Predictions of a model fitted to DFT for real and hypothetical materials (not calculations).

Q: What does ML-r2SCAN give for Ba₆Ta₆Zn₁₈Cu₅Ni₃(110) (#195)?
A: The workfunction is 3.0 eV.

Task: estimate the ML model of a dielectric-dependent hybrid + spin-orbit coupling result for CaZr₀.₇₅Sn₀.₂₅O₃/BaSnO₃ grown on SrTiO₃(001) (remark: this method failed a lab check).
Answer: valence-band edge of the first layer above that of the second layer 0.2 eV

Q: What does ML-r2SCAN+rVV10 give for amorphous Zn79Sn17Ge4 oxide (remark: a learned potential made the glass)?
A: The Young's modulus is 100 GPa.

Task: estimate the ML-r2SCAN result for a dilute Ag solute in Al (I4/mmm).
Answer: E_sol relative to the pure solute element 0.3 eV

Q: What does ML-r2SCAN give for SnInAlS4 (P4122)?
A: The effective mass (holes) is 0.7 m₀.

Task: estimate the ML-r2SCAN+rVV10 result for amorphous TaSiYON (25.4 at.% Ta, 4.7 at.% Si, 3.7 at.% Y, 41.7 at.% O and 24.5 at.% N) (remark: a learned potential made the glass).
Answer: density (d) 7.7 g/cm³

Q: What does ML-r2SCAN with HSE06 band edges give for O replacing S in CaCuSF (#129) (in the growth that favours it most) (remark: further charges may be stable)?
A: The defect formation energy with E_F halfway between the VBM and CBM is 1.9 eV.

Task: estimate the ML-r2SCAN+rVV10 with HSE06 band edges result for Pt(001) bonded to YF₃(010).
Answer: Schottky barrier Φ_n 4.8 eV

Task: estimate the ML-r2SCAN+rVV10 result for YAlS₃(010) (#63).
Answer: E_vac − E_VBM 6.8 eV

Task: estimate the ML-r2SCAN+rVV10 result for Ca₂Si(001) (Pnma) on a Sb₂Te₃(0001) (R-3m) substrate (remark: this method failed a lab check).
Answer: separation work 1.0 J/m²

Task: estimate the ML-r2SCAN on a learned potential's paths result for Ba vacancy migration in BaHfSi₃Te₉ (#188) (ion charge: 2, path: the easiest).
Answer: migration barrier 1.2 eV

Q: What does ML-r2SCAN give for μ-Mo₆Co₇(10-17)?
A: The workfunction is 4.5 eV.

Q: What does ML-r2SCAN give for Sc₁₀Ga₂AgGe₃(01-14) (#156)?
A: The E_surf is 1.3 J/m².

Q: What does ML-r2SCAN give for a dilute solid solution of indium in titanium (#194)?
A: The E_sol relative to the pure solute element is -0.6 eV.

Task: estimate the ML-r2SCAN+rVV10 with HSE06 band edges result for NiAl(110)/1L WSe₂ (remark: this method failed a lab check).
Answer: Schottky barrier Φ_n 0.7 eV

Task: estimate the ML model of the study of adsorption in HSE06 (starting from r2SCAN+rVV10's structures) result for strontium metaniobate(110) (#60).
Answer: HSE06 adsorption energy of CO -0.3 eV

Q: What does ML-HSE06 give for SrIn2O4 (P6322)?
A: The ion-clamped dielectric constant is 3.7.

Q: What does ML-r2SCAN give for amorphous Co-Hf-Zr-Fe (24 at.% Hf, 10 at.% Zr and 8 at.% Fe, balance Co) (remark: a learned potential made the glass; the modulus is about 15% above a fully relaxed glass's)?
A: The Young's modulus is 123 GPa.

Task: estimate the ML-r2SCAN result for amorphous HfAlON (22.6 at.% Hf, 14.5 at.% Al, 54.7 at.% O and 8.2 at.% N) (remark: a learned potential made the glass).
Answer: ε(0) 16

Task: estimate the ML-r2SCAN result for Nb2Se3 on ZnO(000-1).
Answer: interface energy per unit area 0.3 J/m²

Q: What does ML-r2SCAN give for the (001) surface of Sc6Ge (P21)?
A: The workfunction is 3.4 eV.

Q: What does ML-r2SCAN+rVV10 give for ZrTe₂/1L MoSi₂N₄?
A: The W_ad (unrelaxed) is 0.3 J/m².

Q: What does ML-HSE06 give for Mn replacing Sr in Sr₃PbS₄ (#139) (remark: further charges may be stable)?
A: The (0/−) CTL above the VBM is 2.1 eV.

Q: What does ML-r2SCAN give for Cs₂TiAs₂O₆ (#164) (remark: without LO-TO splitting)?
A: The highest Γ-point phonon frequency is 821 1/cm.

Task: estimate the ML-r2SCAN result for Ba₂Sr₅Ca₃Mg₆Ag₄ (#8).
Answer: electron-phonon resistivity at 300 K 58 micro-ohm cm

Q: What does ML-r2SCAN+rVV10 with HSE06 band edges give for Ca(111) on Bi2O3(010) (bismite structure)?
A: The Schottky barrier Φ_n is 0.8 eV.

Task: estimate the ML-HSE06 result for SrLaScZrO₆ (#143).
Answer: predicted E_g 5.7 eV

Q: What does ML-r2SCAN with HSE06 band edges give for Ni replacing Mg in Cs₄Mg₃H₁₀ (#64) (remark: further charges may be stable)?
A: The (0/−) CTL above the VBM is 3.2 eV.

Task: estimate the ML-r2SCANh result for HfGa₈C₇ (#166).
Answer: heat of formation 0.1 eV/atom

Q: What does ML-r2SCAN give for amorphous SiLaTiON (22.6 at.% Si, 13.5 at.% La, 3.6 at.% Ti, 36.2 at.% O and 24.2 at.% N) (remark: a learned potential made the glass)?
A: The formation energy per atom (ΔE_f) is -2.5 eV/atom.

Q: What does ML-r2SCAN give for a dilute solid solution of gallium in molybdenum?
A: The E_sol relative to the pure solute element is -0.2 eV.

Q: What does ML-HSE06 give for interstitial Cu in BaSr3Cu8S8 (P1) (remark: further charges may be stable)?
A: The (+/0) CTL above the VBM is 1.9 eV.